README: all listed values are machine-learned estimates of what the stated method would give and should not be cited as calculations or measurements. Some random noise has been added.

With exchange and correlation described by ML-estimated HSE06, the binding energy (neutral pair relative to its separate neutral parts, positive if bound) for the Cr_i defect as a nearest neighbour of the F-on-Ge substitution in germanium is about 2.2 eV.
Next is one Sb atom in place of a host Ge atom at the interface between amorphous Zr0.8Sc0.2O1.9 and Ge(001) (remark: an idealized interface; a learned potential made the glass), where ML-estimated r2SCAN puts the segregation energy (minimum dopant energy over interface sites minus its energy within the semiconductor) at about 0.3 eV.
The ML-estimated HSE06 data give the neutral-state binding energy for Cr at an interstitial site and an extra Co atom between lattice sites on neighbouring sites in Si as 1.2 eV.
For a single Ta interstitial bound to the Sn3V complex in germanium, ML-estimated HSE06 gives the interstitial trapping energy (energy before capture minus energy after, neutral charge states throughout) as about 1.9 eV.
Estimated work of separation for Pt(001) bonded to rutile-type RuO2(101) with 1.0e15 F atoms per square centimetre in between (remark: this method has passed no lab check, and failed one on pairs that react) (ML-estimated r2SCAN+rVV10): 2.0 J/m².
Q: What is the ML-estimated r2SCAN+rVV10 film-substrate work of separation (including relaxation, with the impurity remaining on the surface where it is more stable) for an interface holding O at 2/3 monolayer coverage between Al(111) and TaSi2(11-21) (C40 structure) (remark: this method has passed no lab check, and failed one on pairs that react)? A: 1.2 J/m2.
With the ML-estimated HSE06 functional, the binding energy (drop in energy from two distant neutral defects to one neutral pair) for the Fe interstitial and the Cl-on-Si substitution in adjacent positions in the silicon lattice works out to about 2.04 eV.
If you need the segregation energy (best interface site versus semiconductor bulk, negative values favour pile-up) for the ScRu/Si(001) heterointerface hosting an interstitial Mo atom (remark: an idealized interface), ML-estimated r2SCAN gives -2.0 eV.
Based on ML-estimated r2SCAN, the interfacial dopant segregation energy for the Ga (α-gallium)/Ge(001) interface with a single Co interstitial (remark: an idealized interface) is estimated at -1.0 eV.
We consider the Mn_i defect at the boundary between Si(110) and a film of Sb (remark: an idealized interface), for which the ML-estimated r2SCAN bulk-to-interface segregation energy is about -0.37 eV.
Question: For the Ru_i defect sitting between the EuSi2 film and the Si(110) surface (remark: an idealized interface), what is the interfacial segregation energy (energy at the preferred interface site, taking the semiconductor interior as zero) in ML-estimated r2SCAN? Answer: -3.2 eV.
For the interfacial work of separation of the interface between Sn(100) and CuAl2-type Mo2B(101) containing an amount of B equivalent to 1.08 ML (remark: this method has passed no lab check, and failed one on pairs that react), ML-estimated r2SCAN+rVV10 yields 1.7 J/m2.
Q: What is the ML-estimated r2SCAN relaxed work of separation (impurity left on the energetically preferred surface) for TaN-ended ε-Fe2N-type Ta2N(11-21) coated with Tl(0001), with an amount of Cl equivalent to 0.90 ML at the boundary (remark: not checked against measurements)? A: 0.24 J/m2.
At the ML-estimated r2SCAN level, the interfacial segregation energy (energy at the preferred interface site, taking the semiconductor interior as zero) for SrSi on SiGe(110) with a substitutional Se atom at the interface (remark: an idealized interface) is -2.8 eV.
At the ML-estimated r2SCAN+rVV10 level, the separation energy per unit area (after relaxation, impurity kept on the side that minimizes the energy) for the Mo(110)-on-TaN-ended ε-Fe2N-type Ta2N(11-21) interface carrying N at an areal density of 2.9 nm^-2 (remark: this method has passed no lab check, and failed one on pairs that react) is 3.9 J/m².
ML-estimated r2SCAN predicts the dopant segregation energy for the Hf2Au/Si(110) interface with P on a host lattice site (remark: an idealized interface) to be about -1.26 eV.
